Estimates for ideal, clean interfaces

With ML-estimated r2SCAN+rVV10, we obtain for hafnium(0001) bonded to rhodium silicide (110) (remark: this method has passed no lab check, and failed one on pairs that react) a work of separation of 3.94 J/m².
With ML-estimated r2SCAN+rVV10, we obtain for rhombohedral nickel chloride (0001) on top of cubic cuprous oxide (110) a work of separation of 0.53 J/m².
With ML-estimated r2SCAN+rVV10, we obtain for tetragonal tin(100) on top of tetragonal silver indium sulfide (101) (remark: this method failed a lab check: work of separation) a work of separation of 0.72 J/m².
With ML-estimated r2SCAN+rVV10, we obtain for cubic calcium(100) on top of hexagonal LaZn₅(101̄0) a work of separation of 1.88 J/m².